Predictions of a model fitted to DFT for materials that may not exist

Q: What does ML-DFT-r2SCAN give for a (112)-oriented Ta$_4$ScB surface (space group P4/nbm)?
A: The work function φ is 3.56 eV.

Task: estimate the ML-DFT-r2SCAN result for SeZrN$_2$ (space group R$\bar{3}$m).
Answer: K$_0$ 133 GPa

Q: What does ML-DFT-r2SCAN give for WFe22B6 (space group Immm)?
A: The plasma frequency is 2.83 eV.

Task: estimate the ML-r2SCAN with HSE06 band edges result for HfGe$_2$/GaP(110) (remark: this method failed a lab check).
Answer: φ$_{Bn}$ 1.18 eV

Q: What does ML-DFT-r2SCAN give for the Cu–Se exchange defect in copper(II) selenide (space group P6$_3$/mmc) (charge: 0)?
A: The antisite pair formation energy (nearby sites) is 2.47 eV.

Q: What does ML-DFT-HSE06 give for the point defect V$_{\mathrm{Se}}$ in CsTl(SeO$_4$)$_2$ (space group R$\bar{3}$) (remark: further charges may be stable)?
A: The charge-state transition level (0/-) referenced to the VBM is 3.03 eV.

Q: What does ML-r2SCAN+rVV10 give for C8H10F3N3O4 (space group P1)?
A: The formation energy per atom is -0.66 eV per atom.

Q: What does ML-DFT-r2SCAN give for a (11$\bar{2}$0)-oriented ZnHfF$_6$ surface (space group R$\bar{3}$) (from the bulk band edges)?
A: The ionization potential (IP) is 10.60 eV.

Task: estimate the ML-DFT-r2SCAN result for the As–B exchange defect in B$_2$AsP (space group P$\bar{4}$m2) (charge: 0).
Answer: antisite pair formation energy (nearby sites) 3.41 eV

Q: What does ML-DFT-r2SCAN give for lithium stannate (space group Fddd)?
A: The hole effective mass is 2.95 m₀.

Task: estimate the ML-DFT-HSE06 result for a (11$\bar{2}$0)-oriented CaSr$_2$MgSi$_2$O$_8$ surface (space group P$\bar{3}$m1) (from the bulk band edges).
Answer: ionization potential (IP) 7.32 eV

Q: What does ML-DFT-r2SCAN give for Mg$_2$VCrCu$_2$Ir$_6$ (space group R$\bar{3}$m)?
A: The shear modulus is 107 GPa.